Machine-learning estimates, not calculations

formula; symmetry; system; functional; fixed-charge binding energy for Hf_Zn(+2) + Ti_In(+1) → Hf_Zn–Ti_In(+3) [eV]
InGaZnO4; P2/m; hafnium in place of one zinc atom paired with titanium at an indium site, an ordered alloy; ML-HSE06; -0.36